Values estimated by a neural network for real and hypothetical materials:

At the ML-r²SCAN on a learned potential's paths level, O migration by the vacancy mechanism in RaV2O6 [C2221] (charge: -2, path: the easiest) shows a migration barrier of 0.6 eV.